ordered Hg0.75Cd0.25S [Pmn21], interstitial hydrogen atom | ML-r²SCAN+rVV10 with HSE06 band edges (remark: further charges may be stable) | (0/+) CTL below the CBM 0.0 eV
BaSe2 [I4/mcm], substitutional arsenic on the selenium site | ML-HSE06 hybrid DFT (remark: further charges may be stable) | (0/+) CTL below the CBM 1.6 eV
K3LuV2O8 [P21/m], substitutional strontium on the potassium site | ML-DD-RSH-CAM (remark: further charges may be stable) | (0/+) CTL below the CBM 1.5 eV
ErMoS4I [P1], substitutional rhenium on the molybdenum site | ML-HSE06 hybrid DFT (remark: further charges may be stable; 4f levels left out) | (0/+) CTL below the CBM 0.7 eV
Sn3ZrO8 [P-1], zirconium self-interstitial | ML-HSE06 hybrid DFT (remark: further charges may be stable) | (0/+) CTL below the CBM 0.1 eV
Y4C7 [P21/c], interstitial hydrogen atom | ML-r²SCAN with HSE06 band edges (remark: further charges may be stable) | (0/+) CTL below the CBM 0.0 eV
Ba2CaBi2 [Cmc21], substitutional oxygen on the bismuth site | ML-r²SCAN+rVV10 with HSE06 band edges (remark: further charges may be stable) | (0/+) CTL below the CBM 0.4 eV
SrPbS2 [P4/nmm], interstitial Pb | ML-HSE06 hybrid DFT (remark: further charges may be stable) | (0/+) CTL below the CBM 0.1 eV
InSbO4 [P21/c], substitutional selenium on the antimony site | ML-DD-RSH-CAM (remark: further charges may be stable) | (0/+) CTL below the CBM 1.0 eV
ordered Ga0.5Al0.5F3 [R-3], substitutional palladium on the fluorine site | ML-HSE06 hybrid DFT (remark: further charges may be stable) | (0/+) CTL below the CBM 5.1 eV
Mg2InSbN4 [Pmn21], substitutional aluminum on the magnesium site | ML-r²SCAN with HSE06 band edges (remark: further charges may be stable) | (0/+) CTL below the CBM 0.0 eV
CaO [Fm-3m], substitutional lutetium on the calcium site | ML-HSE06 hybrid DFT (remark: further charges may be stable) | (0/+) CTL below the CBM 0.0 eV
C4H16B5NO11 [P1], substitutional silicon on the boron site | ML-HSE06 hybrid DFT (remark: further charges may be stable) | (0/+) CTL below the CBM 2.5 eV
LaSe2 [P21/c], substitutional arsenic on the selenium site | ML-r²SCAN+rVV10 with HSE06 band edges (remark: further charges may be stable) | (0/+) CTL below the CBM 0.8 eV
ThSiO4 [P2/c], silicon self-interstitial | ML-HSE06 hybrid DFT (remark: further charges may be stable) | (0/+) CTL below the CBM 2.2 eV
Ag2V4O11 [C2/m], Pd on V's site | ML-HSE06 hybrid DFT (remark: further charges may be stable) | (0/+) CTL below the CBM 1.4 eV
Ba2SrO3 [Immm], substitutional lanthanum on the strontium site | ML-r²SCAN with HSE06 band edges (remark: further charges may be stable) | (0/+) CTL below the CBM 0.0 eV
SiAs2 [Pbam], substitutional zirconium on the arsenic site | ML-HSE06 hybrid DFT (remark: further charges may be stable) | (0/+) CTL below the CBM 0.9 eV
MgGeP2 [I-42d], substitutional cobalt on the magnesium site | ML-r²SCAN with HSE06 band edges (remark: further charges may be stable) | (0/+) CTL below the CBM 2.0 eV
Ba3PbHf2O9 [P-3m1], substitutional fluorine on the oxygen site | ML-HSE06 hybrid DFT (remark: further charges may be stable) | (0/+) CTL below the CBM 0.6 eV
Ba2BiInSe5 [Cmc21], Sn on Bi's site | ML-r²SCAN+rVV10 with HSE06 band edges (remark: further charges may be stable) | (0/+) CTL below the CBM 0.8 eV
BaSr4Au2O8 [I4/mmm], N on O's site | ML-r²SCAN with HSE06 band edges (remark: further charges may be stable) | (0/+) CTL below the CBM 1.8 eV
Sr2BN2F [Pnma], Zn on B's site | ML-r²SCAN with HSE06 band edges (remark: further charges may be stable) | (0/+) CTL below the CBM 2.7 eV
As2Se3 [P21/c], Br on Se's site | ML-r²SCAN+rVV10 with HSE06 band edges (remark: further charges may be stable) | (0/+) CTL below the CBM 0.9 eV
ZrSe3 [P21/m], substitutional bromine on the selenium site | ML-r²SCAN+rVV10 with HSE06 band edges (remark: further charges may be stable) | (0/+) CTL below the CBM 0.0 eV
Na2AuSb [Cmcm], substitutional magnesium on the sodium site | ML-r²SCAN+rVV10 with HSE06 band edges (remark: further charges may be stable) | (0/+) CTL below the CBM 0.0 eV
AlGeP [P3m1], substitutional selenium on the phosphorus site | ML-DD-RSH-CAM (remark: further charges may be stable) | (0/+) CTL below the CBM 0.0 eV
Cu2ZnSiTeS3 [Cm], substitutional antimony on the silicon site | ML-r²SCAN with HSE06 band edges (remark: further charges may be stable) | (0/+) CTL below the CBM 1.1 eV
SiO2 [I-42d], substitutional nitrogen on the oxygen site | ML-r²SCAN with HSE06 band edges (remark: further charges may be stable) | (0/+) CTL below the CBM 6.5 eV
LiBe4P3 [Cmcm], substitutional titanium on the beryllium site | ML-r²SCAN with HSE06 band edges (remark: further charges may be stable) | (0/+) CTL below the CBM 0.5 eV
AlVO4 [Cmcm], interstitial O | ML-r²SCAN with HSE06 band edges (remark: further charges may be stable) | (0/+) CTL below the CBM 3.3 eV